## NH4Cl (P4/nmm), (100) surface
ML-r2SCAN+rVV10 results
ionization potential (IP): 6.77 eV

## BiAg3S3 (P212121), (110) surface
ML-r2SCAN results
ionization potential (IP): 5.58 eV

## MgLi2SiAs4 (010) surface (Pmn2_1)
ML-r2SCAN results
ionization potential (IP): 4.30 eV

## Gd2BeSe4 (Pnma), (100) surface
ML-r2SCAN+rVV10 results
ionization potential (IP): 6.04 eV